Machine-learning estimates, not calculations

| Crystal | Symmetry | System | Functional | Remark | Result |
|---|---|---|---|---|---|
| alpha-Al2O3 | R-3c | hafnium on the aluminum site next to calcium on the aluminum site | ML-DFT-HSE06 | - | binding energy (positive if they attract) (Fermi level at the conduction band's bottom) -0.14 eV |
| GaAs | - | Pd(i) diffusion, q=0 | estimated DFT-r2SCAN | - | migration barrier 0.38 eV |
| bixbyite Sc2O3 | Ia-3 | yttrium–vacancy pair moving on the scandium sublattice, q=-3 | estimated DFT-HSE06 | - | migration barrier 2.75 eV |
| β-Ga2O3 | C2/m | La on Ga's site next to interstitial vanadium (V, which isn't a vacancy) | estimated DFT-HSE06 | shallow levels aren't counted | transition level above valence band (+2/+1) 3.11 eV |
| 3C-SiC | F-43m | Zn(i) diffusion, q=0 | surrogate DFT-HSE06 | - | migration barrier 1.53 eV |
| ferroelectric orthorhombic HfO2 | - | niobium on the hafnium site next to boron on the hafnium site | ML-DFT-HSE06 | - | binding energy (positive if they attract) (between neutral defects) 3.27 eV |
| wurtzite GaN | P63mc | interstitial Cu next to interstitial Ga | surrogate DFT-HSE06 | - | binding energy (positive if they attract) (Cu_i(+1) + Ga_i(+3) → Cu_i–Ga_i(+4)) -0.85 eV |
| InGaZnO4 | P2/m | Zr on In's site next to interstitial Fe, an ordered alloy | estimated DFT-HSE06 | - | binding energy (positive if they attract) (Zr_In(+1) + Fe_i(+2) → Zr_In–Fe_i(+3)) -0.55 eV |
| 2H-MoS2 | P63/mmc | La on Mo's site next to Lu on Mo's site | ML-predicted DFT-HSE06 | - | binding energy (positive if they attract) (La_Mo(-1) + Lu_Mo(-1) → La_Mo–Lu_Mo(-2)) -0.33 eV |
| Si | - | substitutional vanadium next to substitutional carbon | ML-estimated DFT-HSE06 | shallow levels aren't counted | transition level above valence band (0/-1) 0.86 eV |
| monoclinic ZrO2 | P2_1/c | Cl(i) diffusion, q=+3 | ML-predicted DFT-HSE06 | - | migration barrier 2.22 eV |
| fluorite-type CaF2 | Fm-3m | Pt(i) diffusion, q=0 | surrogate DFT-r2SCAN | - | migration barrier 1.04 eV |